Estimated by a model fitted to DFT

SnO, +2 state of interstitially diffusing Ta, tetragonal | ML-HSE06 | long-range migration barrier: 1.19 eV
h-BN, one F atom in place of a host N atom directly beside W occupying one B site | ML-estimated HSE06 | binding energy, neutral complex from neutral partners: 3.38 eV
silicon, complex of a vanadium interstitial defect and a vanadium interstitial defect | estimated hybrid DFT (HSE06) | binding energy for neutral pair from neutral constituents (positive means attraction): 1.5 eV
zinc-blende GaAs in F-43m, C at a site normally held by Ga and the Al_Ga substitutional defect on neighbouring sites | estimated HSE06 | stabilization energy of the pair in Al_Ga(0) + C_Ga(+1) → Al_Ga–C_Ga(+1): 0.02 eV
Cu2O in Pn-3m, F occupying one O site and the Fe interstitial side by side | surrogate HSE06 | stabilization energy of the pair in F_O(-1) + Fe_i(+1) → F_O–Fe_i(0): 1.09 eV
SiGe, ordered as zinc blende (the real alloy is random), first-neighbour pair formed by Fe on the Si sublattice and an extra F atom between lattice sites | ML-estimated HSE06 (remark: shallow levels aren't counted) | transition level below conduction band (+1/-1): 0.72 eV
quartz (SiO2) in P3221, fluorine atom at an interstitial site beside a lithium atom occupying a silicon site | ML-predicted HSE06 (remark: shallow levels aren't counted) | location of ε(-2/-3) above the valence band edge: 4.84 eV
wurtzite GaN in P63mc, Ta on Ga's site next to interstitial O | ML-HSE06 (remark: shallow levels aren't counted) | +2/0 thermodynamic level below the CBM: 1.57 eV
β-Ga2O3, S substituting for O with substitutional As on the O site as its nearest neighbour | estimated HSE06 | binding energy when E_F lies at mid-gap: 0.82 eV
hafnon (HfSiO4), nearest-neighbour configuration of the Ag-on-Si substitution and Al occupying one Si site | estimated HSE06 (remark: shallow levels aren't counted) | transition level below conduction band (0/-1): 6.22 eV
sapphire (Al2O3), Li at a site normally held by Al in the first coordination shell of interstitial O | surrogate HSE06 (remark: shallow levels aren't counted) | ε(0/-1) above the valence band maximum: 1.73 eV
4H-SiC, C_Si-Na_Si complex | ML-estimated HSE06 (remark: shallow levels aren't counted) | thermodynamic 0/-1 level above the valence band: 0.96 eV
monoclinic ZrO2 in P21/c, substitutional O on the Zr site and an interstitial Li atom on neighbouring sites | ML-predicted HSE06 | fixed-charge binding energy (q = -2): 2.06 eV
monoclinic HfO2 in P21/c, Ag on Hf's site next to interstitial Co | ML-predicted HSE06 (remark: shallow levels aren't counted) | ε(-1/-2) referenced to the valence band edge: 3.65 eV
fluorite CeO2, Te on O's site next to Y on Ce's site | ML-predicted HSE06 | energy released by the reaction Te_O(+4) + Y_Ce(-1) → Te_O–Y_Ce(+3): 1.42 eV
diamond-cubic Ge, Se occupying one Ge site with substitutional P on the Ge site as its nearest neighbour | ML-estimated HSE06 | binding energy of the complex formed via P_Ge(+1) + Se_Ge(+2) + e⁻ → P_Ge–Se_Ge(+2): -0.08 eV